crystal & space group & system & theory & remark & result \\
\hline
monolayer MoSSe (S side down) on TiS2 & - & - & ML-r²SCAN+rVV10 with HSE06 band edges & this method failed a lab check & electron barrier 1.40 eV \\
AlIn14Fe3Co16(0001) & P3m1, trigonal & - & ML-DFT (r2SCAN) & - & work function 4.41 eV \\
In3BP4 & P-43m & B migration by the interstitial mechanism, charge: 3, path: the easiest & ML-r²SCAN on a learned potential's paths & - & migration barrier 1.47 eV \\
ordered Sr1.25Ca0.75Ge & Pm, monoclinic & - & ML-DFT (r2SCAN) & - & predicted band gap 0.63 eV \\
Pm2Nd4Ti3O15 & P-42m, tetragonal & - & ML-DFT (r2SCAN) & - & mean lattice thermal conductivity with one isotope of each element at 300 K by the Boltzmann equation in r2SCAN 2.67 W/(m K) \\
TiGe2(010) contact on Li3Sb(110), lattice match 3 & - & - & ML-r²SCAN+rVV10 with HSE06 band edges & this method failed a lab check & electron barrier 0.50 eV \\
Ge/Zn0.1875Cd0.8125S on Cd0.875Mg0.125S(001) & - & - & ML-HSE06 + SOC & this method failed a lab check & electron barrier from the first layer into the second -0.10 eV \\
LaAg2Zn9 & R-3m & (0001) surface & ML-DFT (r2SCAN) & - & work function 4.07 eV \\
K(110) on TeO2(100) (paratellurite structure) & - & - & ML-r²SCAN+rVV10 with HSE06 band edges & - & electron barrier 1.21 eV \\
Pnma NiSi(111) on Pnma BaBr2(001) & - & - & ML-r²SCAN+rVV10 with HSE06 band edges & this method failed a lab check & electron barrier 2.13 eV \\
Sc3Si5 on top of 4H-SiC(0001) & - & - & ML-r²SCAN with HSE06 band edges & this method failed a lab check & electron barrier 1.22 eV \\
ordered In0.5Ga0.5O & R32, rhombohedral & - & ML-DFT (r2SCAN) & - & predicted band gap 0.86 eV \\
ScRhZnGa & I-4m2 & - & ML-DFT (PBEsol) & - & resistivity at 300 K 37.1 μΩ cm \\
Sr3ZrTa2N6 & C2/m & - & ML-DFT (r2SCAN) & - & plasma frequency 4.27 eV \\
LaHGeO3 & P-1, triclinic & - & ML-DFT (r2SCAN) & - & predicted band gap 4.26 eV \\
GaC2P & P-4m2, tetragonal & - & ML-DFT (r2SCAN) & - & electronic permittivity by r2SCAN 7.38 \\